Estimates for ideal, clean interfaces

Ti(0001) on WO2(111) (tugarinovite structure); ML-predicted r²SCAN+rVV10 (remark: this method has passed no lab check, and failed one on pairs that react); work of separation 4.1 J/m²
hexagonal TaS2(0001)/orthorhombic Sr3Sn2O7(100) stack; ML-predicted r²SCAN+rVV10 (remark: this method failed a lab check: work of separation); work of separation 0.57 J/m²
cubic K3AuO(110)/tetragonal ZrO2(001) stack; ML-predicted r²SCAN+rVV10; work of separation 0.46 J/m²
orthorhombic CuSbS2(001)/cubic LaN(100) stack; ML-predicted r²SCAN+rVV10; work of separation 1.14 J/m²
Pm-3m ScPt(110) on P4/nmm CaHI(001); ML-predicted r²SCAN+rVV10 (remark: this method failed a lab check: work of separation); work of separation 0.33 J/m²
cubic TiW(100) [bcc (100)]/cubic MgS(100) stack; ML-predicted r²SCAN+rVV10 (remark: this method failed a lab check: work of separation); work of separation 1.56 J/m²
cubic AuZn(110)/trigonal SrMg2N2(0001) stack; ML-predicted r²SCAN+rVV10 (remark: this method failed a lab check: work of separation); work of separation 1.51 J/m²
orthorhombic HfSi(110)/tetragonal Hf3Ge(110) stack; ML-predicted r²SCAN+rVV10; work of separation 4.04 J/m²
cubic Ge(100)/cubic SrZrO3(110) stack; ML-predicted r²SCAN+rVV10; work of separation 1.22 J/m²
rhombohedral Ti5Al2C3(0001)/hexagonal CaIn2P2(0001) stack; ML-predicted r²SCAN+rVV10 (remark: this method failed a lab check: work of separation); work of separation 2.81 J/m²
Pmmn RuB2(001) on P63/mmc Re(10-11); ML-predicted r²SCAN+rVV10; work of separation 4.67 J/m²
hexagonal NdGa2(10-11)/orthorhombic Cr3C2(001) stack; ML-predicted r²SCAN+rVV10; work of separation 3.43 J/m²